{"formula": "Sc5HfAs6", "sg": "C2/m", "xc": "ML-DFT-r2SCAN", "C44 [GPa]": 79.2}
{"formula": "SnAlMg6", "sg": "Amm2, no. 38", "xc": "ML-DFT-r2SCAN", "imaginary part of the dielectric function at 633 nm": 21.8}
{"formula": "Ag3PdBa2", "sg": "Pmm2, no. 25", "xc": "ML-r2SCAN+rVV10", "reflectivity at 633 nm [%]": 48.4}
{"formula": "CuY3GeS7", "sg": "P6_3, no. 173", "xc": "ML-r2SCAN+rVV10 and r2SCAN", "highest electromechanical coupling constant K² (thickness mode) [%]": 22.18}